Surrogate-model predictions

Calculations on orthorhombic IrSi(101) on top of hexagonal Ru(0001) with ML-r2SCAN+rVV10 yield an interfacial work of separation of 4.3 J m⁻².
Calculations on F-43m BN(100) on R-3m CuAlO2(01-12) with ML-r2SCAN+rVV10 yield an interfacial work of separation of 1.4 J m⁻².
With ML-r2SCAN+rVV10, we obtain for delafossite PtCoO<sub>2</sub>(0001) on top of hexagonal InGaO<sub>3</sub>(0001) (remark: this method failed a lab check: work of separation) an interfacial work of separation of 2.3 J m⁻².
Calculations on tetragonal V<sub>3</sub>B<sub>2</sub>(100) on top of orthorhombic CsPbBr<sub>3</sub>(010) with ML-r2SCAN+rVV10 (remark: this method failed a lab check: work of separation) yield an interfacial work of separation of 1.9 J m⁻².
Calculations on Fm-3m Ni(111) on R-3c AlF3(0001) with ML-r2SCAN+rVV10 (remark: this method failed a lab check: work of separation) yield an interfacial work of separation of 0.4 J m⁻².
Calculations on orthorhombic TiGe<sub>2</sub>(111) on top of hexagonal Mg(10-10) with ML-r2SCAN+rVV10 yield an interfacial work of separation of 1.6 J m⁻².
With ML-r2SCAN+rVV10, we obtain for cubic ScPt(110) on top of trigonal CuScS<sub>2</sub>(11-20) (remark: this method failed a lab check: work of separation) an interfacial work of separation of 1.4 J m⁻².
With ML-r2SCAN+rVV10, we obtain for cubic Ca(111) on top of α-Ga(001) an interfacial work of separation of 1.9 J m⁻².